{"compound": "Ag2HgGeS4", "space_group": "Pc", "system": "H interstitial defect, at the chemical potential limit most favorable to the defect", "method": "ML-r²SCAN with HSE06 band edges", "remark": "further charges may be stable", "formation energy with the Fermi level at midgap [eV]": 0.76}
{"compound": "Ca5Cu4S7", "space_group": "P-3m1", "system": "Rh on S's site, in the growth that favours it most", "method": "ML-r²SCAN with HSE06 band edges", "remark": "further charges may be stable", "formation energy with the Fermi level at midgap [eV]": 2.99}
{"compound": "InAl2P3", "space_group": "Cc", "system": "substitutional Ti impurity at the Al site, at the chemical potential limit most favorable to the defect", "method": "ML-r²SCAN with HSE06 band edges", "remark": "further charges may be stable", "formation energy with the Fermi level at midgap [eV]": 1.78}
{"compound": "Cu2As2O7 (copper diarsenate)", "space_group": "C2/c", "system": "antisite As on the Cu sublattice, at the chemical potential limit most favorable to the defect", "method": "ML-r²SCAN with HSE06 band edges", "remark": "further charges may be stable", "formation energy with the Fermi level at midgap [eV]": 1.88}
{"compound": "Mg3HgS4", "space_group": "Pmn21", "system": "Be on Mg's site, in the growth that favours it most", "method": "ML-r²SCAN with HSE06 band edges", "remark": "further charges may be stable", "formation energy with the Fermi level at midgap [eV]": 0.32}
{"compound": "Li4P2S6 (lithium hexathiohypodiphosphate)", "space_group": "P-3m1", "system": "substitutional Br impurity at the S site, at the chemical potential limit most favorable to the defect", "method": "ML-r²SCAN with HSE06 band edges", "remark": "further charges may be stable", "formation energy with the Fermi level at midgap [eV]": 1.68}
{"compound": "Pa3Ir3Sb4", "space_group": "I-43d", "system": "As on Sb's site, in the growth that favours it most", "method": "ML-r²SCAN with HSE06 band edges", "remark": "further charges may be stable", "formation energy with the Fermi level at midgap [eV]": 0.11}
{"compound": "Ca4Gd2Si2O11", "space_group": "C2", "system": "Gd-site vacancy, at the chemical potential limit most favorable to the defect", "method": "ML-r²SCAN with HSE06 band edges", "remark": "further charges may be stable", "formation energy with the Fermi level at midgap [eV]": 0.75}
{"compound": "InGa3As4", "space_group": "P-43m", "system": "Ge on Ga's site, in the growth that favours it most", "method": "ML-r²SCAN+rVV10 with HSE06 band edges", "remark": "further charges may be stable", "formation energy with the Fermi level at midgap [eV]": 0.19}
{"compound": "B2TeS2", "space_group": "Immm", "system": "S-site vacancy, at the chemical potential limit most favorable to the defect", "method": "ML-r²SCAN with HSE06 band edges", "remark": "further charges may be stable", "formation energy with the Fermi level at midgap [eV]": 2.64}
{"compound": "Lu2ZrO5", "space_group": "Cmcm", "system": "substitutional Al impurity at the Zr site, at the chemical potential limit most favorable to the defect", "method": "ML-r²SCAN with HSE06 band edges", "remark": "further charges may be stable", "formation energy with the Fermi level at midgap [eV]": 1.23}
{"compound": "CdP2 (cadmium diphosphide)", "space_group": "P4_32_12", "system": "substitutional C impurity at the P site", "method": "an ML model of the study of a defect (r²SCAN, against HSE06's band edges)", "remark": "further charges may be stable", "E_form (mid-gap Fermi level, growth conditions favoring the defect) [eV]": 2.16}